Machine-learning estimates, not calculations

Within ML-r²SCAN, vacancy-mediated rhenium diffusion on the beryllium sublattice in BeO in P6₃mc, hexagonal (wurtzite, q=+1) is found to have a migration barrier of 3.06 eV.

Within ML-predicted HSE06, W migration by the interstitial mechanism in SnO in P4/nmm (tetragonal, charge +2) is found to have a migration barrier of 1.31 eV.